Estimates, from a fitted model

ML-estimated compression modulus [GPa]
orthorhombic Al0.59Fe0.41HO2 (Pmn2_1, No. 31): 153
Ta3LiSrO9: 126
Pd2InTb: 106
BaZnAsH: 46.3
Mg6SiC2: 77
orthorhombic PrBSe3 (Pna2_1, No. 33): 53
LaCo4Sb12: 92
Al0.5Pt3.5: 273